Learned estimates of DFT results for known or invented materials.

cesium lead selenide Cs₈PbSe₆ (No. 148), T = 300 K
functional: ML-r2SCAN
frequency below which heat is carried (90%): 44.7 cm-1

strontium tin arsenide SrSnAs₂ (No. 122), T = 300 K
functional: ML-r2SCAN+rVV10
frequency below which heat is carried (90%): 119 cm-1

RaTeO4 (I41/a), at 300 K
functional: ML-r2SCAN
frequency below which heat is carried (90%): 108 cm-1

neodymium molybdenum nitride NdMoN₃ (No. 161), T = 300 K
functional: ML-r2SCAN
frequency below which heat is carried (90%): 248 cm-1

Ca₃TeSe₂ (No. 164), T = 300 K
functional: ML-r2SCAN+rVV10
frequency below which heat is carried (90%): 125 cm-1

TlBaTiTaO₆ (No. 160), T = 300 K
functional: ML-r2SCAN
frequency below which heat is carried (90%): 297 cm-1

SrMg₄Si₂O₉ (No. 61), T = 300 K
functional: ML-r2SCAN
frequency below which heat is carried (90%): 254 cm-1

ThSe₂I₂ (No. 12), T = 300 K
functional: ML-r2SCAN+rVV10
frequency below which heat is carried (90%): 59.2 cm-1

silver titanium telluride Ag₄TiTe₄ (No. 121), T = 300 K
functional: ML-r2SCAN+rVV10
frequency below which heat is carried (90%): 46.6 cm-1

TlBiS2 (R-3m), at 300 K
functional: ML-r2SCAN+rVV10
frequency below which heat is carried (90%): 142 cm-1

thallium neodymium selenide TlNdSe₂ (No. 166), T = 300 K
functional: ML-r2SCAN+rVV10
frequency below which heat is carried (90%): 134 cm-1

AgTlIn2Te2Se2 (C2), at 300 K
functional: ML-r2SCAN+rVV10
frequency below which heat is carried (90%): 85 cm-1

chromium tantalum fluoride CrTaF₆ (No. 148), T = 300 K
functional: ML-r2SCAN+U
frequency below which heat is carried (90%): 210 cm-1

MgAs₂O₆ (No. 143), T = 300 K
functional: ML-r2SCAN
frequency below which heat is carried (90%): 219 cm-1

barium lutetium beryllium oxide BaLu₄BeO₈ (No. 6), T = 300 K
functional: ML-r2SCAN
frequency below which heat is carried (90%): 167 cm-1

silver aluminum sulfide AgAl₅S₈ (No. 8), T = 300 K
functional: ML-r2SCAN
frequency below which heat is carried (90%): 237 cm-1

AgMn2LuPo4 (I-42m), at 300 K
functional: ML-r2SCAN
frequency below which heat is carried (90%): 51.5 cm-1

SnAsO3Ba (P21/c), at 300 K
functional: ML-r2SCAN+rVV10
frequency below which heat is carried (90%): 135 cm-1

Hf₂OF₄ (No. 2), T = 300 K
functional: ML-r2SCAN+U
frequency below which heat is carried (90%): 158 cm-1

RbBaAsS₄ (No. 11), T = 300 K
functional: ML-r2SCAN+rVV10
frequency below which heat is carried (90%): 102 cm-1

ScCo(AsO4)2 (I-4m2), at 300 K
functional: ML-r2SCAN
frequency below which heat is carried (90%): 252 cm-1

Cs2Mn4CrCl12 (Pnma), at 300 K
functional: ML-r2SCAN+U+rVV10
frequency below which heat is carried (90%): 98 cm-1

calcium selenite (CaSeO₃) (No. 62), T = 300 K
functional: ML-r2SCAN
frequency below which heat is carried (90%): 178 cm-1

Zn3InAlO6 (R3m), at 300 K
functional: ML-r2SCAN
frequency below which heat is carried (90%): 183 cm-1

calcium aluminum bismuth phosphide Ca₉Al₂Bi₃P₅ (No. 81), T = 300 K
functional: ML-r2SCAN+rVV10
frequency below which heat is carried (90%): 107 cm-1

barium manganese antimonide BaMn₂Sb₂ (No. 139), T = 300 K
functional: ML-r2SCAN+rVV10
frequency below which heat is carried (90%): 104 cm-1

yttrium niobium sulfide YNbS₄ (No. 13), T = 300 K
functional: ML-r2SCAN
frequency below which heat is carried (90%): 152 cm-1

Cu₂SiS₃ (No. 36), T = 300 K
functional: ML-r2SCAN
frequency below which heat is carried (90%): 64.3 cm-1

Sr6PrTa2In2SbO18 (Ima2), at 300 K
functional: ML-r2SCAN
frequency below which heat is carried (90%): 248 cm-1

indium tungsten oxide In₆WO₁₂ (No. 148), T = 300 K
functional: ML-r2SCAN
frequency below which heat is carried (90%): 168 cm-1

potassium cesium indium arsenide K₂CsInAs₂ (No. 72), T = 300 K
functional: ML-r2SCAN+rVV10
frequency below which heat is carried (90%): 105 cm-1

SrSnTeO₆ (No. 149), T = 300 K
functional: ML-r2SCAN
frequency below which heat is carried (90%): 174 cm-1